Machine-learning estimates, not calculations

surrogate r2SCAN+rVV10 predicts that the half-Heusler NdPdBi (110)/cubic ZnSe (110) interface has a work of separation of 0.91 J/m².

surrogate r2SCAN+rVV10 gives the GdFeO3-type SrRuO3 (100)/hexagonal Hf (0001) interface a work of separation of 4.53 J/m².

surrogate r2SCAN+rVV10 gives the face-centered cubic Pd (111)/orthorhombic In4Se3 (010) interface (remark: this method failed a lab check: work of separation) a work of separation of 1.61 J/m².

surrogate r2SCAN+rVV10 predicts that the cubic LuRh2 (111)/orthorhombic ScGe2 (010) interface has a work of separation of 3.85 J/m².

surrogate r2SCAN+rVV10 gives the monoclinic Ni5Ge3 (100)/cubic Sc3InN (110) interface a work of separation of 3 J/m².

surrogate r2SCAN+rVV10 gives the tetragonal Ta4N5 (001)/orthorhombic CaSO4 (010) interface (remark: this method failed a lab check: work of separation) a work of separation of 1.12 J/m².

surrogate r2SCAN+rVV10 gives the hexagonal Ta4AlC3 (0001)/cubic LuRh2 (100) interface a work of separation of 4.55 J/m².

surrogate r2SCAN+rVV10 gives the CsCl-type YbPd (111)/tetragonal CoPt (001) interface a work of separation of 3.17 J/m².

surrogate r2SCAN+rVV10 predicts that the rhombohedral HgIn (01-12)/hexagonal BaAg5 (11-21) interface has a work of separation of 1.51 J/m².

surrogate r2SCAN+rVV10 gives the tetragonal TaAs (001)/SiO2 (001) (P41212) interface (remark: this method failed a lab check: work of separation) a work of separation of 1.4 J/m².

surrogate r2SCAN+rVV10 predicts that the cubic Cs2SnCl6 (110)/cuprite Cu2O (110) interface has a work of separation of 0.38 J/m².

surrogate r2SCAN+rVV10 predicts that the tetragonal Mo2N (100)/cubic YbHg (100) interface has a work of separation of 2.41 J/m².

surrogate r2SCAN+rVV10 gives R-3m RbTmO2(10-14) on Fdd2 Au2O3(010) a work of separation of 1.61 J/m².

surrogate r2SCAN+rVV10 predicts that the cubic LaSe (100)/rhombohedral B6P (10-11) interface (remark: this method failed a lab check: work of separation) has a work of separation of 2.17 J/m².

surrogate r2SCAN+rVV10 predicts that Cmmm BiTi8O7(010) on P-3m1 MgI2(01-11) (remark: this method failed a lab check: work of separation) has a work of separation of 0.65 J/m².

surrogate r2SCAN+rVV10 gives the cubic HfW2 (100)/tetragonal NbPd3 (001) interface a work of separation of 5.39 J/m².